Machine-learning estimates, not calculations

estimated HSE06 run on 4H-carborundum [P63mc, hexagonal], Cl in an interstitial position paired with a Ga substitutional on C finished: pairing energy (positive = bound) for Ga_C^{×} + Cl_i^{•} → (Ga_C-Cl_i)^{•} = 0.79 eV
ML-HSE06 run on wurtzite aluminium nitride, H in an interstitial position paired with an In substitutional on Al finished: pairing energy (positive = bound) for In_Al^{×} + H_i′ → (In_Al-H_i)′ = 0.19 eV
ML-estimated HSE06 run on c-elemental silicon, vanadium in an interstitial position paired with substitutional In finished: pairing energy (positive = bound) for In_Si′ + vanadium_i^{••} → (In_Si-vanadium_i)^{•} = 1.12 eV